{"formula": "GaLa2Se", "sg": "Cmcm", "xc": "ML-r²SCAN", "intraband plasma frequency [eV]": 2.62}
{"formula": "SrHfSb2", "sg": "R-3m", "xc": "ML-r²SCAN", "intraband plasma frequency [eV]": 2.25}
{"formula": "Sn3Ti13", "sg": "Amm2", "xc": "ML-r²SCAN", "intraband plasma frequency [eV]": 1.53}
{"formula": "Co5GePt4", "sg": "P4/m", "xc": "ML-r²SCAN", "r2SCAN plasma frequency [eV]": 4.62}